Estimated by a model fitted to DFT

Formula & Case & Method & Charge-neutral pair binding energy [eV] \\
\hline
wurtzite GaN & substitutional Cd on the Ga site immediately neighbouring a single Y atom replacing Ga & ML-predicted HSE06 & 0.04 \\